formula  space group  theory  incompressibility [GPa]
Ba4CdO5  No. 87  ML-DFT-r2SCAN  78
La7AlGaCo2Cu  No. 166  ML-DFT-r2SCAN  44.0
ErGeBO5  No. 14  ML-DFT-r2SCAN  168
MgCoAg  No. 62  ML-DFT-r2SCAN  87
Ba4Ge2O  No. 11  ML-r2SCAN+rVV10  26.4
Ba4MoO7  No. 216  ML-DFT-r2SCAN  70
SrLaAgHgO4  P2/m  ML-DFT-r2SCAN  73
BaNiGeGa2  No. 107  ML-DFT-r2SCAN  65
Mg8Ag8Sn8Ge8AsN31  No. 1  ML-DFT-r2SCAN  142
BaSr4MoN4  I4/mcm  ML-DFT-r2SCAN  40.7
NbSnBi  No. 70  ML-DFT-PBEsol  109
ScPd2Ge  No. 62  ML-DFT-r2SCAN  141